Approximate values from a learned model for materials that may not exist (not calculations):

With ML-DFT-r2SCAN, we obtain for monoclinic BaBiInWO6 (#11) a formation energy of -2.1 eV per atom.
With ML-r2SCAN+rVV10 with HSE06 band edges, we obtain for a rhombohedral KTbS2(10-14)/cubic Si(100) stack (remark: 4f levels left out) a valence offset (film less substrate) of -1.9 eV.
Calculations on amorphous Cd33S25Se34Te8 with ML-DFT-r2SCAN (remark: a learned potential made the glass) yield a static dielectric constant of 15.
Calculations on trigonal Ir16Al15B (#143) with ML-DFT-r2SCAN yield a formation energy of -0.9 eV per atom.
Calculations on P21/c As2Se3(010) on P4/nmm LaOBr(001) with ML-r2SCAN+rVV10 (remark: this method failed a lab check) yield a work of separation of 0.2 J/m².
With ML-DFT-r2SCAN, we obtain for orthorhombic Al2Ag5Ga (#55) a plasma frequency of 6.9 eV.
With ML-r2SCAN with hybrid band edges, we obtain for the interface between YO0.6N0.6 and WSe2 monolayer (remark: a learned potential made the glass; this method failed a lab check) an electron barrier of 1.7 eV.
With ML-DFT-r2SCAN, we obtain for KY3In2Se6 (C2/m) a shear modulus of 23 GPa.
With ML-r2SCAN+rVV10, we obtain for hexagonal MoSe2(0001) on an orthorhombic Sb2S3(100) substrate (remark: this method failed a lab check) a work of separation of 0.3 J/m².
With ML-r2SCAN+D4, we obtain for a (100)-oriented monoclinic TiIrWS7 surface (#12) a work function of 5.9 eV.
Calculations on amorphous Sn48Al38Zn14 oxide with ML-r2SCAN+rVV10 (remark: a learned potential made the glass) yield a density of 5.4 g/cm³.
With ML-RPBE, we obtain for a (111)-oriented cubic V6SiC4 surface (#200) an adsorption energy of H by RPBE of -0.7 eV.